At the ML-r²SCAN level, Ru2MoGa (space group P4/mmm) shows a Ranganathan–Ostoja-Starzewski anisotropy index of 0.42.